Machine-learning estimates, not calculations

Sr2NI (0001) [R-3m]/Li2S (110) [Fm-3m] / ML-predicted r2SCAN+rVV10 / work of separation: 0.2 J/m^2
CdGeAs2 (100) [I-42d]/Cu3TaTe4 (100) [P-43m] / ML-predicted r2SCAN+rVV10 / work of separation: 0.7 J/m^2
Fm-3m GdSb(100) on P-3m1 La2O2S(01-11) / ML-predicted r2SCAN+rVV10 (remark: this method failed a lab check: work of separation) / work of separation: 1 J/m^2
K2PdCl4 (100) [P4/mmm]/NaYS2 (0001) [R-3m] / ML-predicted r2SCAN+rVV10 / work of separation: 0.7 J/m^2
I4/mmm Pt2Si(112) on Pmmn Ag3Sn(100) / ML-predicted r2SCAN+rVV10 / work of separation: 2.2 J/m^2
Ni (111) [Fm-3m]/NbSe2 (0001) [P6_3/mmc] / ML-predicted r2SCAN+rVV10 / work of separation: 2 J/m^2
CaH2 (001) [Pnma]/InAs (110) [F-43m] / ML-predicted r2SCAN+rVV10 / work of separation: 0.9 J/m^2
Mo3Si (100) [Pm-3n]/Mo5Ge3 (100) [I4/mcm] / ML-predicted r2SCAN+rVV10 / work of separation: 3.5 J/m^2
Ga (001) [Cmce]/Ge (100) [Fd-3m] / ML-predicted r2SCAN+rVV10 (remark: this method failed a lab check: work of separation) / work of separation: 1.3 J/m^2
Ti6O (0001) [P-31c]/Rh2P (111) [Fm-3m] / ML-predicted r2SCAN+rVV10 / work of separation: 4.4 J/m^2
In (001) [I4/mmm]/RbF (100) [Fm-3m] / ML-predicted r2SCAN+rVV10 (remark: this method failed a lab check: work of separation) / work of separation: 0.3 J/m^2
Cr (110)/B-terminated aluminium diboride-structured NbB2 (0001) interface / ML-predicted r2SCAN+rVV10 (remark: this method has passed no lab check, and failed one on pairs that react) / work of separation: 4.9 J/m^2
Fm-3m Cu(100) on P4/mbm YB4(001) / ML-predicted r2SCAN+rVV10 / work of separation: 3.1 J/m^2
Nb (100) [Im-3m]/Al (110) [Fm-3m] / ML-predicted r2SCAN+rVV10 / work of separation: 3.8 J/m^2
CuZn (110)/Si3N4 (0001) (α-silicon nitride type) interface / ML-predicted r2SCAN+rVV10 (remark: this method failed its lab check) / work of separation: 1.4 J/m^2
CaMg2As2 (10-11) [P-3m1]/SrZn2As2 (10-11) [P-3m1] / ML-predicted r2SCAN+rVV10 / work of separation: 1.3 J/m^2
Co2MnAl (100) [Fm-3m]/ErAs (100) [Fm-3m] / ML-predicted r2SCAN+rVV10 / work of separation: 2.9 J/m^2
Ta2N (0001) [P-31m]/SrMg2Sb2 (0001) [P-3m1] / ML-predicted r2SCAN+rVV10 (remark: this method failed a lab check: work of separation) / work of separation: 2 J/m^2
Pa-3 MgSe2(100) on P-4m2 InGaSb2(001) [zincblende (100)] / ML-predicted r2SCAN+rVV10 / work of separation: 0.7 J/m^2
Ir (110) [Fm-3m]/ZrTe2 (0001) [P-3m1] / ML-predicted r2SCAN+rVV10 / work of separation: 1.9 J/m^2
ThTe (111) [Pm-3m]/GaN (10-10) [P6_3mc] / ML-predicted r2SCAN+rVV10 (remark: this method failed a lab check: work of separation) / work of separation: 2.5 J/m^2
TbMg (110) [Pm-3m]/Co2Si (100) [Pnma] / ML-predicted r2SCAN+rVV10 / work of separation: 3.7 J/m^2
Cu3Au (110) [Pm-3m]/DyH2 (110) [Fm-3m] / ML-predicted r2SCAN+rVV10 / work of separation: 2.4 J/m^2
Im-3m W(111) on P6/mmm SrPd5(0001) / ML-predicted r2SCAN+rVV10 / work of separation: 4.6 J/m^2